Surrogate-model predictions

ML-HSE06 run on 4H-SiC in P63mc, hexagonal, substitutional aluminum on the silicon site paired with a nitrogen interstitial defect finished: association energy (neutral defects, positive if bound) = 1.83 eV
surrogate HSE06 run on wurtzite GaN in P63mc, hexagonal, substitutional silver on the gallium site paired with substitutional strontium on the gallium site finished: association energy (Ag_Ga′′ + Sr_Ga′ → (Ag_Ga–Sr_Ga)′′′, positive if bound) = -0.73 eV